Mg₂MnO₃ (Cc), 300 K / ML-r²SCAN+U / constant-volume heat capacity: 2.62 MJ/(m³ K)
Li₈O₆Pd (R3̄), 300 K / ML-r2SCAN / constant-volume heat capacity: 3.43 MJ/(m³ K)
AgCrHfS₄ (C2/c), 300 K / ML-r²SCAN+rVV10 / constant-volume heat capacity: 1.84 MJ/(m³ K)
Ca₂O₄Si (P2₁/c), 300 K / ML-r2SCAN / constant-volume heat capacity: 2.41 MJ/(m³ K)
Ca₅S₄Se (Immm), 300 K / ML-r²SCAN+rVV10 / constant-volume heat capacity: 1.63 MJ/(m³ K)
Al₂₀Er₃La₉O₄₈ (Imm2), 300 K / ML-r2SCAN / constant-volume heat capacity: 2.44 MJ/(m³ K)
AsBePSi (Cc), 300 K / ML-r2SCAN / constant-volume heat capacity: 1.81 MJ/(m³ K)
Cs₄F₁₈Os₂PdRu (P4/mmm), 300 K / ML-r2SCAN / constant-volume heat capacity: 1.93 MJ/(m³ K)
CdI₂ (P3̄m1), 300 K / ML-r²SCAN+rVV10 / constant-volume heat capacity: 1.13 MJ/(m³ K)
NiO₆PbRu₂ (R3̄m), 300 K / ML-r²SCAN+U / constant-volume heat capacity: 2.64 MJ/(m³ K)
InK₃S₃ (C2/m), 300 K / ML-r²SCAN+rVV10 / constant-volume heat capacity: 1.30 MJ/(m³ K)
Ba₂O₆PbU (Fm3̄m), 300 K / ML-r2SCAN / constant-volume heat capacity: 2.05 MJ/(m³ K)
Bi2ZnO4 (I4cm), at 300 K / ML-r2SCAN / constant-volume heat capacity: 2.13 MJ/(m³ K)
Cd₈Ge₃P₁₆SiSn₄ (Cc), 300 K / ML-r2SCAN / constant-volume heat capacity: 1.57 MJ/(m³ K)
K₂MgO₄Si (Fddd), 300 K / ML-r²SCAN+rVV10 / constant-volume heat capacity: 2.07 MJ/(m³ K)
GeMgNa₂ (P6₃/mmc), 300 K / ML-r2SCAN / constant-volume heat capacity: 1.63 MJ/(m³ K)